Machine-learning estimates for real and hypothetical materials.

According to ML-r²SCAN, orthorhombic Mo6 Sn1 V1 W2 Zn2 (Cmce, orthorhombic) has a plasma energy ħω_p of 3.31 eV. At the ML-r²SCAN level, orthorhombic Cr3 Fe3 Mn1 Pd15 Sb7 (Pnma, orthorhombic) shows a plasma energy ħω_p of 2.75 eV.